Wherever a method is named below, the value is a machine-learned estimate of what it would give, not a calculation or measurement. Some random noise has been added.

Our surrogate HSE estimate of the E<sub>bind</sub> (neutral pair from neutral constituents, energy cost of separating the pair) for the scandium-niobium pair (Sc<sub>i</sub>–Nb<sub>Si</sub>) in diamond cubic silicon (Fd-3m, no. 227) is 1.5 eV.
The predicted pair binding energy for neutral pair from neutral constituents (energy released on pairing) for Cu on Ge's site next to Ru on Si's site in zinc-blende SiGe (F-43m, an ordered alloy), using surrogate HSE, is about 0.73 eV.
Going by surrogate HSE, the binding energy (positive if they attract) (between neutral defects) for the Ca-Br pair (Ca_{Ge}–Br_{Si}) in zinc blende Si0.5Ge0.5 (ordered alloy structure) should be 3.1 eV.
The predicted pair binding energy (neutral defects, positive if bound) for a substitutional Re impurity at the Si site neighboring a substitutional Ta impurity at the Ge site in zinc-blende Si0.5Ge0.5 (No. 216, long-range-ordered alloy), using surrogate HSE, is 2.32 eV.
Using surrogate HSE, we find that the binding energy E$_b$ for neutral pair from neutral constituents (positive means attraction) for a defect pair of a C dopant on a Ge site and a Pd dopant on a Si site in zinc-blende Si$_{0.5}$Ge$_{0.5}$ (an ordered alloy) is about 0.65 eV.
The binding energy (neutral pair from neutral constituents, > 0 is attractive) obtained with surrogate HSE for a titanium–zinc defect pair (Ti(Si)–Zn(Si)) in diamond cubic Si (No. 227) is 1.1 eV.
We consider the copper interstitial trapped by a single In3V defect in diamond cubic Si, for which the surrogate HSE capture energy (drop in energy on adding one neutral interstitial to the neutral cluster) is 1.89 eV.
Result for a complex of a vanadium interstitial and a Mn interstitial in zinc-blende SiGe (ordered mixed crystal), surrogate HSE level, pairing energy (isolated defects minus complex) for neutral defects: about 1.3 eV.
